KRb₂Ho(PO₄)₂ [P-3m1] by ML-DFT (r2SCAN) → energy of formation -2.8 eV/atom
SnY on amorphous HfSiO4 by ML-DFT (r2SCAN) (remark: a learned potential made the glass; this method failed a lab check) → effective work function 3.7 eV
TiTa [P4/mmm] by ML-DFT (r2SCAN) → plasma frequency 5.3 eV
Te2SO7 [Pmn21] by ML-DFT (r2SCAN) → static permittivity 16